{"formula": "hexagonal NaO2Ta", "sg": "P63/mmc", "case": "T = 300 K", "xc": "ML-r²SCAN", "lattice thermal diffusivity [mm²/s]": 14.5}
{"formula": "hexagonal Ag3In2Nb2Sb", "sg": "P63/mmc", "xc": "ML-r²SCAN", "minimum unscreened plasma energy over polarizations [eV]": 2.54}
{"formula": "tetragonal Al6Ga16La7Rh2Ta2", "sg": "P4/mmm", "xc": "ML-r²SCAN", "ratio of absorption cross-section to particle volume for a small sphere suspended in water at wavelengths of 400 to 700 nm [μm²/μm³]": 13.3}
{"formula": "Ag3TeSe5S2", "sg": "P-1", "xc": "ML-r2SCAN+rVV10", "ratio of absorption cross-section to particle volume for a small sphere suspended in water at wavelengths of 400 to 700 nm [μm²/μm³]": 10.9}
{"formula": "Al16O23", "sg": "P1", "xc": "ML-r²SCAN", "θD [K]": 921}
{"formula": "monoclinic Ag2S4SiZn", "sg": "Pc", "case": "F substituting for S", "xc": "ML-HSE", "remark": "further charges may be stable", "(0/+) thermodynamic transition level below the conduction band edge [eV]": 0.44}
{"formula": "orthorhombic NiPd4Ti", "sg": "Pmm2", "xc": "ML-r2SCAN+U", "worst-axis ρ0λ [×10⁻¹⁶ Ω m²]": 21.4}
{"formula": "monoclinic C7H11P3O5", "sg": "P21", "xc": "ML-r2SCAN+rVV10", "estimated direct band gap [eV]": 4.96}